Estimates, from a fitted model

compound | ML-estimated Youngs modulus [GPa]
Ba0.92Ni4Sb6.57Sn5.43: 116
Hf0.1Ti0.9: 120
SrCd2As5B3: 78
Ni2Fe0.7Cr0.3Si [No. 225]: 189
YFe1.77Mn0.23Si2: 184
Cd0.8Cu0.2I2: 19.8
FeIn: 113
DyMn2S5: 89
DyCd: 74
Fe0.9La0.1AlAg2: 106
C14.1Al0.9H11: 12.9
MnSb2: 81
TiAsPt: 147
ZrZnSi: 215
Cd2H2Mo2O7: 94
Fe0.5Mn0.5: 212
Ir0.91Ti0.85Se0.15: 263
Gd2Zn7 [No. 166]: 99
Ti3Si0.3Ge0.7C2: 317
Pt0.7Rh0.3: 234
GePt3: 160
Sr(HO)2: 48.4
Ti0.16W0.84C: 593
Ge0.6Si0.4C: 387